At the ML-r²SCAN+rVV10 level, a film of CuZn (110) on Si$_{3}$N$_{4}$ (10$\bar{1}$0) (β-silicon nitride type) (remark: this method failed a lab check) shows a work of separation (WoS) of 1.91 J m-2.

At the ML model of the study of a defect (r²SCAN, against HSE06's band edges) level, substitutional Ge on the Se site in Zn$_{2}$La$_{2}$O$_{2}$Te$_{2}$Se (I$\bar{4}$m2) (remark: further charges may be stable) shows a defect formation energy at mid-gap under the most favorable growth conditions of 1.64 eV.

According to ML-hybrid DFT (HSE06), Nb$_{4}$Ag$_{5}$O$_{12}$ (C2/m) has an estimated band gap of 0.00 eV.

According to ML-r²SCAN+U, NbCoBaO$_{5}$ (Pca2$_{1}$) has a valence-band hole effective mass of 6.8 m_0.

At the ML-r²SCAN+rVV10 level, Ag3CeTe3 (R-3, no. 148) shows a bulk modulus B of 40.4 GPa.

According to ML-r²SCAN with HSE06 band edges, Mo2B on Si(001) (remark: this method failed a lab check) has a φ$_{Bn}$ of 0.48 eV.

At the ML-DFT (r2SCAN) level, GaRuY (Pnma) shows a Drude plasma frequency of 3.24 eV.

At the ML-DFT (r2SCAN) level, a neutral Zn-site vacancy in ZnPS (Pnma) (Zn-rich) shows a defect formation energy of 2.46 eV.